Surrogate-model predictions

{"compound": "m-ZrO2", "system": "La_Zr-Mn_i complex", "method": "ML-predicted HSE06", "remark": "shallow levels aren't counted", "transition level above valence band (+1/0) [eV]": 2.9}
{"compound": "HfO2", "space_group": "Pca21", "system": "Mg on Hf's site next to W on Hf's site", "method": "ML-HSE06", "remark": "shallow levels aren't counted", "+3/+2 ionization level above the VBM [eV]": 0.41}
{"compound": "β-Ga2O3", "system": "Na atom occupying a Ga site beside In replacing a Ga atom", "method": "surrogate HSE06", "remark": "shallow levels aren't counted", "ε(0/-1) referenced to the valence band edge [eV]": 1.18}
{"compound": "α-quartz SiO2", "space_group": "P3221", "system": "K substituting for Si as a nearest neighbour of the Mg_Si substitutional defect", "method": "ML-predicted HSE06", "remark": "shallow levels aren't counted", "(-2/-3) level measured from the valence band maximum [eV]": 4.38}
{"compound": "bixbyite In2O3", "system": "hafnium atom occupying an indium site paired with a V_In vacancy", "method": "estimated HSE06", "remark": "shallow levels aren't counted", "transition level for +2/+1 relative to the VBM [eV]": 0.49}
{"compound": "bulk 2H-MoS2", "system": "Ag substituting for Mo directly beside Hf substituting for Mo", "method": "ML-predicted HSE06", "remark": "shallow levels aren't counted", "location of ε(-2/-3) above the valence band edge [eV]": 1.19}
{"compound": "rock-salt MgO", "system": "B on the Mg sublattice directly beside the N interstitial", "method": "ML-estimated HSE06", "remark": "shallow levels aren't counted", "E(+2/+1) − E_VBM [eV]": 2.19}
{"compound": "4H-SiC", "space_group": "P63mc", "system": "Y on the C sublattice paired with interstitial N at nearest-neighbour distance", "method": "surrogate HSE06", "remark": "shallow levels aren't counted", "energy of the 0/-1 transition above the valence band top [eV]": 2.48}
{"compound": "wurtzite GaN", "space_group": "P63mc", "system": "one Cd atom in place of a host Ga atom adjacent to the Ni_i defect", "method": "surrogate HSE06", "remark": "shallow levels aren't counted", "thermodynamic charge transition level (0/-1) from the valence band [eV]": 2.4}
{"compound": "zinc-blende GaAs", "system": "Cu on the Ga sublattice and the Mg-on-Ga substitution side by side", "method": "ML-predicted HSE06", "remark": "shallow levels aren't counted", "transition level above valence band (-1/-2) [eV]": 0.43}
{"compound": "HfZrO4", "space_group": "Pc", "system": "Na_i defect as a nearest neighbour of a single Mg atom replacing Zr, an ordered alloy", "method": "ML-HSE06", "remark": "shallow levels aren't counted", "transition level above valence band (+1/-1) [eV]": 0.94}
{"compound": "InGaZnO4", "space_group": "P2/m", "system": "vacant Ga site and Sc occupying one Zn site side by side, an ordered alloy", "method": "estimated HSE06", "remark": "shallow levels aren't counted", "position of the +1/-1 level above the VBM [eV]": 1.29}
{"compound": "wurtzite ZnO", "system": "nearest-neighbour configuration of a single Mg atom replacing Zn and the Sb-on-Zn substitution", "method": "ML-predicted HSE06", "remark": "shallow levels aren't counted", "(+2/+1) level measured from the valence band maximum [eV]": 1.68}
{"compound": "bixbyite Y2O3", "system": "interstitial Na beside Cd on the Y site", "method": "ML-estimated HSE06", "remark": "shallow levels aren't counted", "ε(+1/0) above the valence band maximum [eV]": 0.71}
{"compound": "alpha-Al₂O₃", "space_group": "R-3c", "system": "defect pair of the beryllium interstitial and the vanadium interstitial", "method": "ML-estimated DFT-HSE06", "remark": "shallow levels aren't counted", "trap level E_t − E_v (+1/0) [eV]": 6.49}
{"compound": "C", "space_group": "Fd-3m", "system": "1NN complex of the Be_i defect with O at a site normally held by C", "method": "estimated HSE06", "remark": "shallow levels aren't counted", "location of ε(+1/0) above the valence band edge [eV]": 2.1}